Estimated by a model fitted to DFT

3C-silicon carbide, diffusion of the Re_Si-V_Si complex, doubly negative / estimated hybrid DFT (HSE06) / migration barrier 3.88 eV
wurtzite beryllium oxide, sulfur hopping between interstitial positions, doubly positive / estimated hybrid DFT (HSE06) / migration barrier 1.85 eV
monoclinic hafnium oxide, iron hopping between interstitial positions, net charge 0 / ML-predicted hybrid DFT (HSE06) / migration barrier 2.33 eV
α-quartz germanium dioxide, sulfur hopping between interstitial positions, doubly negative / estimated DFT (r2SCAN) / migration barrier 0.46 eV
ordered zinc blende SiGe, cobalt hopping between interstitial positions, net charge 0 / ML-DFT (r2SCAN) / migration barrier 0.43 eV
zircon-type ZrSiO4, palladium hopping between interstitial positions, doubly positive / ML-DFT (r2SCAN) / migration barrier 0.81 eV
zinc blende gallium antimonide, bismuth hopping between interstitial positions, singly positive / ML-DFT (r2SCAN) / migration barrier 1 eV
tetragonal tin monoxide, manganese hopping between interstitial positions, triply positive / surrogate hybrid DFT (HSE06) / migration barrier 0.72 eV
rock salt titanium nitride, diffusion of the Pt_N-V_N complex / surrogate DFT (r2SCAN) / migration barrier 3.5 eV
wurtzite aluminum nitride, carbon hopping between interstitial positions, net charge 0 / estimated DFT (r2SCAN) / migration barrier 1.67 eV
zinc blende ZnTe, manganese hopping between interstitial positions, doubly positive / ML-estimated hybrid DFT (HSE06) / migration barrier 0.66 eV
rutile titanium dioxide, indium hopping between interstitial positions, singly positive / surrogate hybrid DFT (HSE06) / migration barrier 1.19 eV
fcc platinum, diffusion of the Ca_Pt-V_Pt complex / ML-predicted DFT (r2SCAN) / migration barrier 1.75 eV
ZrO2 (P21/c), Si migration by the interstitial mechanism, monoclinic, charge -2 / estimated hybrid DFT (HSE06) / migration barrier 1.94 eV
rhombohedral lanthanum aluminate, calcium hopping between interstitial positions, doubly positive / ML-estimated DFT (r2SCAN) / migration barrier 1.38 eV
zinc blende cadmium telluride, diffusion of the W_Cd-V_Cd complex, singly negative / surrogate DFT (r2SCAN) / migration barrier 1.72 eV